I41/amd HfSiO4(101) on P21/m ZrSe3(001) by ML-r2SCAN+rVV10 (remark: this method failed a lab check) -> work of separation 0.47 J/m^2
AcO5SmZn2 [No. 9] by ML-hybrid DFT (HSE06) (remark: 4f levels left out) -> estimated bandgap 3.72 eV
GeHgIn2P4 [No. 121] by ML-hybrid DFT (HSE06) -> heat of formation -0.16 eV atom⁻¹
CsSe3TbZn [No. 63], Li_Zn by ML-r2SCAN+rVV10 with HSE06 band edges (remark: further charges may be stable; 4f levels left out) -> (-/0) level relative to the valence band maximum 0.33 eV
BaCo2NiRh [No. 119] by ML-DFT (r2SCAN) -> incompressibility 77 GPa
AgCa2Ni2Se12V3 [No. 14] by ML-r2SCAN+U -> incompressibility 35.1 GPa
La6CaOsBr12 [P-1] by ML-r2SCAN+rVV10 -> electron effective mass 7.5 mₑ
InAs1−xSbx (x = 0.5)/AlSb heterojunction, (001) orientation, at the in-plane lattice constant of Al0.5Ga0.5Sb by ML-HSE06 with spin–orbit coupling (remark: this method failed a lab check) -> valence-band edge of InAs0.5Sb0.5 above that of AlSb 0.31 eV